Machine-learning estimates, not calculations

1. 3C-SiC, S_C-F_i complex: ML-predicted HSE06 energy gain upon S_C(+2) + F_i(-1) → S_C–F_i(+1) 1.11 eV
2. hexagonal GaN, Sc at a Ga site paired with an extra, interstitial Ni atom: ML-predicted HSE06 energy released by the reaction Sc_Ga(0) + Ni_i(+2) → Sc_Ga–Ni_i(+2) 0.25 eV
3. α-Al2O3, complex of B on the Al sublattice and Fe on the Al sublattice at nearest-neighbour separation: ML-HSE06 stabilization energy of the pair in B_Al(0) + Fe_Al(+1) → B_Al–Fe_Al(+1) 0.59 eV
4. silicon, Ni_i interstitial next to an extra, interstitial O atom: ML-estimated HSE06 binding energy (positive if they attract) (between neutral defects) 0.36 eV
5. zinc-blende InP, substitutional gallium on the phosphorus sublattice paired with a germanium atom occupying an indium site: ML-HSE06 stabilization energy of the pair in Ga_P(-1) + Ge_In(+1) → Ga_P–Ge_In(0) 0.83 eV
6. molybdenite (MoS2) [P63/mmc], nearest-neighbour pair of a single Re atom replacing Mo and the C_Mo substitutional defect: ML-predicted HSE06 binding energy (Fermi level at mid-gap) 0.51 eV
7. quartz (SiO2) [P3221], one Al atom in place of a host Si atom as a nearest neighbour of Be at an interstitial site: ML-predicted HSE06 reaction energy gain for Al_Si(-1) + Be_i(+2) → Al_Si–Be_i(+1) 2.89 eV
8. zinc-blende GaP [F-43m], C occupying one P site and substitutional Ge on the Ga site on neighbouring sites: surrogate HSE06 defect-pair binding energy for C_P(-1) + Ge_Ga(+1) → C_P–Ge_Ga(0) 0.56 eV
9. β-Ga2O3, single B atom replacing Ga with a single O interstitial as its nearest neighbour: estimated HSE06 binding energy of the neutral pair 0.78 eV
10. diamond, interstitial F and a vacancy on the C sublattice on neighbouring sites: estimated HSE06 fixed-charge binding energy for v_C(+1) + F_i(-1) → v_C–F_i(0) 5.01 eV
11. zinc-blende GaAs [F-43m], complex of Ge replacing a Ga atom and substitutional Se on the As sublattice: ML-predicted HSE06 binding energy (positive if they attract) (Ge_Ga(+1) + Se_As(+1) → Ge_Ga–Se_As(+2)) -0.54 eV
12. wurtzite ZnO [P63mc], Fe on Zn's site next to Li on Zn's site: ML-estimated HSE06 binding energy of the 0 complex 0.59 eV
13. monoclinic HfO2 [P21/c], As on O's site next to N on O's site: ML-estimated HSE06 equilibrium binding energy at the conduction band's bottom -0.14 eV
14. monoclinic ZrO2, nearest-neighbor pair of Na in place of one Zr atom and Al substituting for Zr: surrogate HSE06 binding energy evaluated at the conduction band's bottom -0.04 eV
15. hafnon, HfSiO4, Be in place of one Hf atom next to a Re_Si substitution: ML-HSE06 binding energy with pair and constituents neutral 6.79 eV
16. InGaZnO4 [P2/m], Se on O's site next to interstitial Cr, an ordered alloy: surrogate HSE06 binding energy of the pair in charge state +1 0.26 eV
17. β-Si3N4, substitutional C on the N site as a nearest neighbour of the Re_Si substitutional defect: surrogate HSE06 energy gain upon C_N(0) + Re_Si(+1) → C_N–Re_Si(+1) 1.25 eV
18. bulk 2H-WS2, complex of Cu at an interstitial site and the F-on-S substitution at nearest-neighbour separation: estimated HSE06 binding energy (positive if they attract) (between neutral defects) 1.03 eV
19. hexagonal La2O3, Na_i defect adjacent to Sr substituting for La: surrogate HSE06 binding energy (positive if they attract) (Sr_La(-1) + Na_i(-1) → Sr_La–Na_i(-2)) 0.09 eV
20. HfZrO4 [Pc], nearest-neighbour pair of substitutional Y on the Zr site and K substituting for Zr, an ordered alloy: ML-estimated HSE06 binding energy of the pair in charge state -4 -0.41 eV
21. SiGe, ordered as zinc blende (the real alloy is random), single Na interstitial with a single K interstitial as its nearest neighbour: ML-estimated HSE06 defect-pair binding energy for K_i(+1) + Na_i(+1) + 2 e⁻ → K_i–Na_i(0) 0.09 eV
22. bixbyite In2O3 [Ia-3], Ge_In-Ta_In complex: estimated HSE06 charge-neutral pair binding energy -0.49 eV
23. rutile TiO2 [P42/mnm], Mo at a site normally held by Ti directly beside N on the O sublattice: ML-estimated HSE06 fixed-charge binding energy for Mo_Ti(0) + N_O(-1) → Mo_Ti–N_O(-1) 0.05 eV
24. wurtzite AlN, substitutional Ca on the Al site directly beside the Cr_i defect: ML-predicted HSE06 binding energy (positive if they attract) (Ca_Al(-1) + Cr_i(+1) → Ca_Al–Cr_i(0)) 0.94 eV